Surrogate-model predictions

ML-estimated r²SCAN+rVV10 gives a NiSi2(111)/CsN3(100) stack (remark: this method failed a lab check: work of separation) a work of separation of 0.55 J/m².
ML-estimated r²SCAN+rVV10 gives a SrSn(111)/V3Si(110) stack a work of separation of 2.26 J/m².
ML-estimated r²SCAN+rVV10 gives a TaNi2(001)/Co2FeAl(110) stack a work of separation of 4.32 J/m².
ML-estimated r²SCAN+rVV10 gives Fdd2 Y3Ge5(010) on I4/m Ta4N5(100) a work of separation of 2.06 J/m².
ML-estimated r²SCAN+rVV10 gives I4/mcm Hf2Ge(112) on Pm-3m ScPd3(100) a work of separation of 3.8 J/m².
ML-estimated r²SCAN+rVV10 gives an Y4C5(100)/MnPS3(001) stack (remark: this method failed a lab check: work of separation) a work of separation of 1.19 J/m².
ML-estimated r²SCAN+rVV10 predicts that a NiSb2(010)/SrTiO3(100) stack (remark: this method failed a lab check: work of separation) has a work of separation of 0.7 J/m².
ML-estimated r²SCAN+rVV10 gives a Pd(110)/AgCd2GaS4(100) stack (remark: this method failed a lab check: work of separation) a work of separation of 2.12 J/m².
ML-estimated r²SCAN+rVV10 predicts that a ZnFe2O4(110)/K2S(110) stack has a work of separation of 0.99 J/m².
ML-estimated r²SCAN+rVV10 predicts that Al(111) on ScN(001) (rock salt structure) (remark: this method failed its lab check) has a work of separation of 1.17 J/m².
ML-estimated r²SCAN+rVV10 predicts that an Y2C(10-14)/PtSn(10-10) stack has a work of separation of 2.02 J/m².
ML-estimated r²SCAN+rVV10 predicts that a ZrW2(111)/YMg(110) stack has a work of separation of 3.48 J/m².
ML-estimated r²SCAN+rVV10 predicts that a NbAs2(001)/Na(110) stack has a work of separation of 1.77 J/m².
ML-estimated r²SCAN+rVV10 gives an Yb(100)/NdCd(100) stack a work of separation of 2 J/m².
ML-estimated r²SCAN+rVV10 predicts that Ru(0001) in contact with TaN-terminated Ta2N(10−11) (remark: this method has passed no lab check, and failed one on pairs that react) has a work of separation of 3.67 J/m².
ML-estimated r²SCAN+rVV10 predicts that a CoPt(100)/Ba2SnO4(001) stack (remark: this method failed a lab check: work of separation) has a work of separation of 0.77 J/m².
ML-estimated r²SCAN+rVV10 predicts that Pm-3m LaB6(111) on Pm-3m HoHg(111) has a work of separation of 2.04 J/m².
ML-estimated r²SCAN+rVV10 predicts that a NbAu2(11-20)/PtSe2(0001) stack has a work of separation of 1.33 J/m².
ML-estimated r²SCAN+rVV10 gives an AlN(10-10)/CsH(100) stack a work of separation of 0.79 J/m².
ML-estimated r²SCAN+rVV10 gives Ce(111) in contact with Mo-terminated MoB2(0001) (remark: this method has passed no lab check, and failed one on pairs that react) a work of separation of 3.36 J/m².
ML-estimated r²SCAN+rVV10 predicts that a PtCoO2(0001)/NiSi(111) stack has a work of separation of 5.78 J/m².
ML-estimated r²SCAN+rVV10 gives a PtSn(10-11)/MgSe(100) stack (remark: this method failed a lab check: work of separation) a work of separation of 1 J/m².
ML-estimated r²SCAN+rVV10 gives P-3m1 CaMg2As2(0001) on P63/mmc SrCuAs(0001) a work of separation of 1.18 J/m².
ML-estimated r²SCAN+rVV10 gives a LaZn(100)/Cr3C(011) stack a work of separation of 3.42 J/m².
ML-estimated r²SCAN+rVV10 gives Cmcm ScSi(001) on Immm Na2PtO2(011) (remark: this method failed a lab check: work of separation) a work of separation of 0.8 J/m².
ML-estimated r²SCAN+rVV10 predicts that a ZrSi2(010)/RuP2(101) stack (remark: this method failed a lab check: work of separation) has a work of separation of 3.56 J/m².
ML-estimated r²SCAN+rVV10 predicts that a ScS(100)/SrSn(010) stack has a work of separation of 0.57 J/m².
ML-estimated r²SCAN+rVV10 gives a Ru(10-11)/Nb5Si3(101) stack a work of separation of 5.39 J/m².
ML-estimated r²SCAN+rVV10 predicts that a Ti3AlN(111)/LuIr2(111) stack has a work of separation of 5.46 J/m².
ML-estimated r²SCAN+rVV10 predicts that an YB6(111)/TmIn3(111) stack has a work of separation of 1.55 J/m².
ML-estimated r²SCAN+rVV10 gives a Hf5Al3N(10-10)/Ta2B(001) stack a work of separation of 4.07 J/m².
ML-estimated r²SCAN+rVV10 gives a MnPS3(001)/Mg4Nb2O9(0001) stack a work of separation of 0.42 J/m².